Estimates, from a fitted model

ML-estimated energy gap [eV]
SnBr1.2I0.8: 2.90
InN0.95Pb0.05: 1.00
Rb3TlBr6: 2.40
TlCrAs2O7 [P2_1/c]: 2.49
As1.4P0.6Te3: 0.74
Zn0.91Mn0.09S: 3.47
AlZn2Te4Ag: 1.99
BiOBr0.7I0.3: 1.98
Li2Te7S2 [P-1]: 0.96
Ba7Cd2Li6Sn3Te18: 1.00
Sr2NdNbO6: 3.88
PbS0.85Te0.15: 0.44
Ag3TaO4: 2.02
Zn0.45Cd0.55Te: 1.83
AgYbP4O12: 3.77
Hg0.85Cd0.15Se: 0.55
NaZn2BCl2O3: 6.17
Sb1.8P0.2O3: 3.44
Na2SnCr3O8: 2.24
CdGa4Sb4S: 0.82
NaZnCeO3: 3.06
Rb2Ag2Bi6Se11: 0.52
Cs6Ca(TeO5)2: 3.87
CuNi0.8Co0.2C4N4: 2.76
Ba3Bi2Mo0.92W0.08O9: 2.50
In1.99Cr0.01HgSe4: 1.32
Ca3GaS4Cl: 3.69
Hg0.8Ag0.2F: 2.38
LiErZnSe3: 2.42
Mn0.15Pb0.85O2: 1.68
La2HfO5: 5.08
Co0.02Cr0.98O3: 1.19